Estimated by a model fitted to DFT

* ferroelectric orthorhombic HfO2, W on the Hf sublattice adjacent to the W_Hf substitutional defect: estimated HSE06 (remark: shallow levels aren't counted) ε(+2/+1) referenced to the valence band edge 3.34 eV
* m-ZrO2, In on Zr's site next to Mo on Zr's site: ML-HSE06 (remark: shallow levels aren't counted) (0/-1) level measured from the valence band maximum 3.48 eV
* alpha-quartz SiO2 (P3221), magnesium on the silicon site next to interstitial sodium: ML-HSE06 (remark: shallow levels aren't counted) transition level above valence band (+1/0) 1.46 eV
* 4H-SiC, Cl on C's site next to Sc on C's site: surrogate HSE06 (remark: shallow levels aren't counted) +2/+1 level relative to the VBM 2.21 eV